Surrogate-model predictions

| formula | space group | system | theory | result |
|---|---|---|---|---|
| wurtzite GaN | P63mc | complex of Zn at a Ga site and a Cl atom at an interstitial site | ML-HSE06 | binding energy associated with Zn_Ga(-1) + Cl_i(+1) → Zn_Ga–Cl_i(0) 1.09 eV |
| 4H-SiC | - | Mg on C's site next to Si on C's site | estimated HSE06 | binding energy for all-neutral constituents 0.89 eV |
| θ-Al2O3 | - | complex of P substituting for O and an O_i interstitial | surrogate HSE06 | energy gain upon P_O(-1) + O_i(-2) → P_O–O_i(-3) -0.46 eV |
| zinc-blende GaP | - | O on P's site next to interstitial Co | ML-predicted HSE06 | complex binding energy with E_F at the conduction band's bottom 0.95 eV |
| o-HfO2 | Pca21 | scandium at a hafnium site paired with tungsten substituting for hafnium | ML-estimated HSE06 | neutral binding energy 3 eV |
| wurtzite AlN | P63mc | Si on Al's site next to interstitial Cl | ML-estimated HSE06 | complex binding energy, Si_Al(-1) + Cl_i(-1) → Si_Al–Cl_i(-2) 0.87 eV |
| diamond | - | As on C's site next to Bi on C's site | surrogate HSE06 | defect-pair binding energy for As_C(+1) + Bi_C(+1) → As_C–Bi_C(+2) -3.13 eV |
| In0.5Ga0.5As, with In and Ga in alternate (001) planes (the real alloy is mostly random) | - | Cu at a site normally held by In with substitutional Fe on the Ga site as its nearest neighbour | surrogate HSE06 | binding energy, neutral complex from neutral partners 0.24 eV |